These calculated values have been blurred a little, so none is exact.

The upper bound on the migration barrier (in all three dimensions) for Ti migration by the interstitial mechanism in SnO2 (P42/mnm, rutile, charge +4) (remark: The lowest form's or the saddle's largest moves, in the smaller cell and then in HSE06, add up to over 0.8 Å, so HSE06's value is less sure), according to approximate r2SCAN, is 1.51 eV.
For W migration by the interstitial mechanism in Al2O3 (C2/m, θ-phase, charge +2, unpaired electrons: 2), we find the approximate r2SCAN upper bound on the migration barrier (in all three dimensions) to be about 1.92 eV.
Applied to migration of the copper interstitial in HfO2 (Pca21, no. 29, polar orthorhombic, +1 charge state), approximate r2SCAN gives the upper bound on the migration barrier (within the (0 1 0) plane) as about 1.9 eV.
The short answer is that the approximate r2SCAN upper bound on the migration barrier (in all three dimensions) for migration of the platinum interstitial in InGaZnO4 (P2/m, no. 10, ordered crystalline, +2 charge state) is 3.8 eV.
System: F migration by the interstitial mechanism in InGaZnO4 (P2/m, ordered crystalline, charge -1); functional: approximate r2SCAN; upper bound on the migration barrier (within the (0 0 1) plane): about 1.20 eV.
This section concerns migration of the potassium interstitial in Al2O3 (C2/m, no. 12, θ-phase, +1 charge state), whose upper bound on the migration barrier (within the (0 0 1) plane) in approximate r2SCAN is about 3.2 eV.
For N migration by the interstitial mechanism in Ga2O3 (C2/m, β-phase, charge +3), we find the approximate r2SCAN upper bound on the migration barrier (in all three dimensions) to be 2.04 eV.
The approximate r2SCAN value of the upper bound on the migration barrier (in all three dimensions) for B migration by the interstitial mechanism in Ru (P63/mmc, hcp) is 1.67 eV.
Going by approximate r2SCAN, the upper bound on the migration barrier (in all three dimensions) for nickel-vacancy-assisted migration of nickel-site platinum in NiSi (Pnma, no. 62, orthorhombic) should be about 2.6 eV.
[approximate r2SCAN] The upper bound on the migration barrier (in all three dimensions) for Ni migration by the interstitial mechanism in GaN (P63mc, wurtzite, charge 0) is 2.3 eV.
Here the upper bound on the migration barrier (within the (0 1 0) plane) for migration of the aluminum interstitial in Si2N2O (Cmc21, no. 36, orthorhombic, +1 charge state) is given by approximate r2SCAN as 3.05 eV.
If approximate r2SCAN is used for Mn migration by the vacancy mechanism in TiSi2 (Fddd, C54, on Ti's site, paired with a vacancy of Ti), the resulting upper bound on the migration barrier (in all three dimensions) is about 4.4 eV.
In the approximate r2SCAN description of nitrogen-vacancy-assisted migration of nitrogen-site sulfur in TaN (P-6m2, no. 187, WC-type), the upper bound on the migration barrier (in all three dimensions) is 7.6 eV.
Method: approximate r2SCAN; property: upper bound on the migration barrier (in all three dimensions); structure: Ge migration by the interstitial mechanism in SnO (P4/nmm, tetragonal, charge +2); value: about 1.6 eV.
For F migration by the vacancy mechanism in ZrO2 (P21/c, monoclinic, on O's site, paired with a vacancy of O, charge +3) (remark: The guest and the vacancy have formal charges of one sign, so they may repel, and be kept together only by the definition), the upper bound on the migration barrier (in all three dimensions) expected from approximate r2SCAN is 1.8 eV.
The approximate r2SCAN result for the upper bound on the migration barrier (in all three dimensions) of nitrogen-vacancy-assisted migration of nitrogen-site phosphorus in Si3N4 (P63/m, no. 176, β-phase, +1 charge state) (remark: At the highest saddle the closed shell isn't the lowest electronic state) is 4.9 eV.
